Calculated results with some random noise added

formula  case  functional  remark  result
m-ZrO2  complex of Ti occupying one Zr site and N occupying one O site at nearest-neighbour separation  approximate HSE06  N_O–Ti_Zr(+7) may not be converged; the host may rearrange around Ti_Zr(+2)  charge-conserving binding energy for N_O(+5) + Ti_Zr(+2) → N_O–Ti_Zr(+7) 0.89 eV
4H-SiC  B on Si's site next to interstitial O  approximate HSE06  B_Si–O_i(+1) can rearrange into a lower defect; B_Si–O_i can rearrange into a lower defect  transition level above valence band (+1/0) 1.03 eV